# Learned estimates of DFT results

trigonal La2O2S (01-11)/tetragonal BaSrTi2O6 (110) [perovskite (100)], fit 2 | ML-r2SCAN+rVV10 (remark: this method failed a lab check) | work of separation 1.5 J/m²
monoclinic Ni3Sn4 (100)/marcasite-type OsSb2 (010) | ML-r2SCAN+rVV10 (remark: this method failed a lab check) | work of separation 2.0 J/m²
3C-Ag (111)/CoGaSe2 (110) [I-42d] | ML-r2SCAN+rVV10 (remark: this method failed a lab check) | work of separation 1.0 J/m²
tetragonal CuAlS2 (110)/cubic TiC (100) | ML-r2SCAN+rVV10 (remark: this method failed a lab check) | work of separation 1.0 J/m²